# A fitted model's guesses for possibly hypothetical materials (not first-principles results)

Task: estimate the ML-r2SCAN on a learned potential's paths result for In diffusion via vacancies in copper indium vanadium selenide (Cu$_2$InVSe$_4$) (space group #40) (ion charge: 1, path: the easiest).
Answer: migration barrier 0.63 eV